Values estimated by a neural network for possibly hypothetical materials (not calculations)

According to ML-DFT-r2SCAN, monoclinic Mg5Ga2 (pentamagnesium digallide) (C2/c, no. 15) has a resistivity times mean free path along best axis of 18.2 ×10⁻¹⁶ Ω m².